Learned estimates of DFT results for known or invented materials (not first-principles results).

According to ML-DFT (r2SCAN), CaLa$_{3}$Rh$_{2}$ (P2$_{1}$/m) has an ε$_{2}$^inter(0.75 eV) of 42.0.

At the ML-DFT (r2SCAN) level, TcFe$_{5}$Al$_{4}$ (P4/mmm) shows an ε$_{2}$^inter(0.75 eV) of 47.6.

At the ML-DFT (r2SCAN) level, In$_{2}$IrGa$_{2}$ (C2/m) shows an ε$_{2}$^inter(0.75 eV) of 45.7.

According to ML-DFT (r2SCAN), Nb$_{3}$Ir$_{2}$CuZn$_{3}$ (I4/mmm) has an ε$_{2}$^inter(0.75 eV) of 43.5.

At the ML-DFT (r2SCAN) level, AlNiCuZn (P4mm) shows an ε$_{2}$^inter(0.75 eV) of 17.0.

At the ML-DFT (r2SCAN) level, EuLi4N2 (I41/amd, No. 141) shows an ε$_{2}$^inter(0.75 eV) of 6.1.

According to ML-DFT (r2SCAN), YMgSi$_{3}$ (I$\bar{4}$m2) has an ε$_{2}$^inter(0.75 eV) of 43.0.

At the ML-DFT (r2SCAN) level, LuZr$_{8}$SiN$_{2}$O$_{6}$ (Pm$\bar{3}$m) shows an ε$_{2}$^inter(0.75 eV) of 49.1.

At the ML-r2SCAN+rVV10 level, Ca2YMgTe4 (P2/m) shows an ε$_{2}$^inter(0.75 eV) of 0.94.

According to ML-DFT (r2SCAN), CaPtSc$_{5}$ (P4/mmm) has an ε$_{2}$^inter(0.75 eV) of 35.3.

According to ML-DFT (r2SCAN), TmZn$_{6}$Si$_{9}$Ni$_{3}$ (I222) has an ε$_{2}$^inter(0.75 eV) of 31.9.

According to ML-DFT (r2SCAN), Y$_{5}$HfPd$_{2}$Pt (Imm2) has an ε$_{2}$^inter(0.75 eV) of 45.2.